Predictions of a model fitted to DFT for possibly hypothetical materials

Ir(110)/ML α-In2Se3 (octahedral In down) junction by ML-r2SCAN+rVV10 with HSE06 band edges (remark: this method failed a lab check) → electron barrier -0.27 eV
Hf(10-10)/ML WSSe (Se side down) junction by ML-r2SCAN+rVV10 with HSE06 band edges (remark: this method failed a lab check) → electron barrier 0.78 eV
monolayer ZrS2 on TiN(100) by ML-r2SCAN+rVV10 with HSE06 band edges (remark: this method failed a lab check) → electron barrier 0.28 eV
monolayer MoS2 on TiN(100) by ML-r2SCAN+rVV10 with HSE06 band edges (remark: this method failed a lab check) → electron barrier 0.13 eV
In(101)/ML ZrS2 junction by ML-r2SCAN+rVV10 with HSE06 band edges (remark: this method failed a lab check) → electron barrier 0.28 eV
monolayer HfS2 on Ir(110) by ML-r2SCAN+rVV10 with HSE06 band edges (remark: this method failed a lab check) → electron barrier 0.60 eV
monolayer HfS2 on Ir(100) by ML-r2SCAN+rVV10 with HSE06 band edges (remark: this method failed a lab check) → electron barrier 0.67 eV
Au(100)/ML α-In2Se3 (tetrahedral In down) junction by ML-r2SCAN+rVV10 with HSE06 band edges (remark: this method failed a lab check) → electron barrier 0.42 eV
NiSi2(110)/ML Bi2Se3 junction by ML-r2SCAN+rVV10 with HSE06 band edges (remark: this method failed a lab check) → electron barrier -0.69 eV
Td-WTe2/ML MoSSe (Se side down) junction by ML-r2SCAN+rVV10 with HSE06 band edges (remark: this method failed a lab check) → electron barrier 0.97 eV
HfTe2/ML HfSe2 junction by ML-r2SCAN+rVV10 with HSE06 band edges (remark: this method failed a lab check) → electron barrier 0.26 eV
graphite/ML WSSe (S side down) junction by ML-r2SCAN+rVV10 with HSE06 band edges (remark: this method failed a lab check) → electron barrier 0.49 eV
monolayer MoS2 on IrO2(110) by ML-r2SCAN+rVV10 with HSE06 band edges (remark: this method failed a lab check) → electron barrier 1.25 eV
monolayer h-BN on Ir(110) by ML-r2SCAN+rVV10 with HSE06 band edges (remark: this method failed a lab check) → electron barrier 2.42 eV
NiSi2(111)/ML PdSe2 junction by ML-r2SCAN+rVV10 with HSE06 band edges (remark: this method failed a lab check) → electron barrier 0.98 eV
NiSi2(111)/ML WSSe (Se side down) junction by ML-r2SCAN+rVV10 with HSE06 band edges (remark: this method failed a lab check) → electron barrier 1.13 eV